Estimates for ideal, clean interfaces

film of Cmcm SrSn(001) on Pnma Nb₂C(100) by ML-r²SCAN+rVV10 → work of separation per unit area 2.11 J m-2
film of Pm3̄m LuMg(110) on P6₃/mmc Cd(0001) by ML-r²SCAN+rVV10 → work of separation per unit area 1.86 J m-2
film of Fm3̄m ScSb(100) on Fm3̄m ScAs(100) by ML-r²SCAN+rVV10 → work of separation per unit area 0.62 J m-2
film of Fd3̄m LaMg₂(111) on Pm3̄n W(111) by ML-r²SCAN+rVV10 → work of separation per unit area 3.46 J m-2
P63/mmc Ho(0001) on Im-3m V(111) by ML-r²SCAN+rVV10 → work of separation per unit area 3.4 J m-2
Sc(0001)/tetragonal zirconia-structured ZrO₂(101) interface by ML-r²SCAN+rVV10 (remark: this method failed a lab check: a work of adhesion's change between two substrates) → interface separation energy 2.3 J m-2
film of I4/mcm TlSe(100) on P6₃/mmc Mg₃BN₃(101̄0) by ML-r²SCAN+rVV10 → work of separation per unit area 0.82 J m-2
film of Fd3̄m LuIr₂(111) on Fm3̄m CaTe(100) by ML-r²SCAN+rVV10 (remark: this method failed a lab check: work of separation) → work of separation per unit area 1.63 J m-2
film of F4̄3m NiMnSb(111) on I4/mmm TiH₂(101) by ML-r²SCAN+rVV10 → work of separation per unit area 2.33 J m-2
Im-3m Fe(100) on Pm-3n Nb3Pt(100) by ML-r²SCAN+rVV10 → work of separation per unit area 4.15 J m-2
film of Pm3̄m ScAl₃(110) on I4̄2m Cu₂CdGeSe₄(103) by ML-r²SCAN+rVV10 (remark: this method failed a lab check: work of separation) → work of separation per unit area 1.65 J m-2
Fm-3m Au(111) on P63/mcm Zr5Al3C(0001) by ML-r²SCAN+rVV10 → work of separation per unit area 3.29 J m-2
Pm-3m PrMg(111) on Im-3m Fe(100) by ML-r²SCAN+rVV10 → work of separation per unit area 2.92 J m-2
film of Pnma Fe₃C(010) on P6₃/mmc AlTi₄N₃(0001) by ML-r²SCAN+rVV10 → work of separation per unit area 4.97 J m-2
film of Pm3̄m MgAg(110) on P6₃/mmc Ti₂GaC(101̄0) by ML-r²SCAN+rVV10 → work of separation per unit area 1.48 J m-2
Im-3m W(110) on P4/nmm PrOCl(001) by ML-r²SCAN+rVV10 (remark: this method failed a lab check: work of separation) → work of separation per unit area 0.61 J m-2